Neural-network predictions for possibly hypothetical materials (not calculations):

formula, space group, case, theory, remark, result
germanium (Ge), No. 225, dilute-limit Se incorporation, ML-r2SCAN meta-GGA, -, E_sol relative to the pure solute element 0.28 eV
Hf12Ta12VCu3, No. 12, (31-1) slab, ML-r2SCAN meta-GGA, -, γ_surf 2.21 J m⁻²
RuMoS4, No. 35, antisite sulfur on the ruthenium sublattice, ML-DD-RSH-CAM, further charges may be stable, E(−/0) - E_VBM 0.91 eV
magnesium titanate (MgTiO3), No. 2, -, ML-DD-RSH-CAM with spin-orbit coupling, -, predicted energy gap 7.50 eV